Machine-learning estimates, not calculations

wurtzite AlN, Hf on Al's site next to interstitial O; ML-HSE06; energy gain upon Hf_Al(+1) + O_i(0) → Hf_Al–O_i(+1) 0.61 eV
o-HfO2 (space group Pca21), extra, interstitial Fe atom beside a Si atom occupying a Hf site; ML-HSE06; defect-pair binding energy for Si_Hf(-2) + Fe_i(-2) → Si_Hf–Fe_i(-4) 0.74 eV